Machine-learning estimates, not calculations

crystal  method  ideal work of separation [J/m2]
TiH2(101)/HfRu(111) interface  ML-predicted r2SCAN+rVV10  3.11